Learned estimates of DFT results for possibly hypothetical materials (not first-principles results):

Calculations on AlAu2AgB (P4/mmm) with ML-r2SCAN yield a permittivity at 633 nm (ε1) of -4.7.
With ML-r2SCAN+rVV10, we obtain for BiAu2Sr (Fm-3m, no. 225) a permittivity at 633 nm (ε1) of -11.7.
With ML-r2SCAN, we obtain for Sc2CaSnS4 (P2/m, no. 10) a permittivity at 633 nm (ε1) of 3.8.
Calculations on Al7Pt3Ho (R-3c, no. 167) with ML-r2SCAN yield a permittivity at 633 nm (ε1) of 10.1.
Calculations on Co3In8Mg2Ca2 (P4/mmm, no. 123) with ML-r2SCAN yield a permittivity at 633 nm (ε1) of -5.7.
With ML-r2SCAN, we obtain for Al2Pd4La (Immm, no. 71) a permittivity at 633 nm (ε1) of -5.2.
With ML-r2SCAN, we obtain for niobium arsenide (I4_1md, no. 109) a permittivity at 633 nm (ε1) of 9.9.
Calculations on Ba5In4Au4 (I4/m) with ML-r2SCAN yield a permittivity at 633 nm (ε1) of -4.0.
Calculations on Sc2Rh2Al3 (C2/m) with ML-r2SCAN yield a permittivity at 633 nm (ε1) of -2.7.
With ML-r2SCAN, we obtain for Zn4MgSc5 (P4/mmm, no. 123) a permittivity at 633 nm (ε1) of -1.8.
Calculations on Ni12Fe3W (P4/mmm, no. 123) with ML-r2SCAN yield a permittivity at 633 nm (ε1) of -9.7.
With ML-r2SCAN, we obtain for YAlSn4Ir (R3) a permittivity at 633 nm (ε1) of 0.1.